# A fitted model's guesses for materials that may not exist (not first-principles results)

Within ML-r2SCAN+rVV10, Al2As5In3(11-20) surface in No. 160 is found to have an ionization potential (IP) of 5.28 eV.

Within ML-r2SCAN, BaCoMgN2(201) surface in No. 12 is found to have an ionization potential (IP) of 1.81 eV.

Within ML-r2SCAN, Cu4H4Pu2Se5Sr2(10-11) surface in No. 194 is found to have an ionization potential (IP) of 3.87 eV.

Al6CsN5O2(102) surface in No. 121 was studied in ML-r2SCAN+rVV10, where its ionization potential (IP) equals 4.20 eV.

The (100) surface of GeIn2S4 in Pnma was studied in ML-r2SCAN, where its ionization potential (IP) equals 5.86 eV.

Within ML-r2SCAN, BeH4O7S3SrZr3(110) surface in No. 142 is found to have an ionization potential (IP) of 5.37 eV.

Within ML-r2SCAN, AlSeTe2Tm(01-15) surface in No. 166 (remark: 4f levels left out) is found to have an ionization potential (IP) of 5.64 eV.

Within ML-r2SCAN+rVV10, the (111) surface of SrF2 in Fm-3m is found to have an ionization potential (IP) of 8.19 eV.

Within ML-r2SCAN, Cl6CuGe2H(100) surface in No. 205 is found to have an ionization potential (IP) of 6.62 eV.

As5B2Na2Rb6Te3(122) surface in No. 2 was studied in ML-r2SCAN+rVV10, where its ionization potential (IP) equals 3.28 eV.

Within ML-r2SCAN, Cd4S3Se(010) surface in No. 31 is found to have an ionization potential (IP) of 6.14 eV.

AcGaHfO5(101) surface in No. 15 was studied in ML-r2SCAN, where its ionization potential (IP) equals 5.98 eV.